Estimates, from a fitted model

# ML-estimated direct bandgap [electron-volts]
Ag2SiS3: 2.9
Ga0.06In0.94Te0.99: 0.51
GeN: 2.7
SrHoCuS3: 2.7
Si3O7 (P-1, #2): 7.4
CaSr3Si2: 0.9
Fe2Ge12P7: 0.65
Si0.068Ge0.916Sb0.0008Sn0.0152 (Fd-3m, #227): 0.9